Machine-learning estimates, not calculations

monoclinic HfO2 (P21/c), phosphorus atom occupying an oxygen site next to a scandium atom occupying a hafnium site
functional: ML-predicted HSE06
remark: shallow levels aren't counted
(+4/+2) level measured from the valence band maximum: 2.18 eV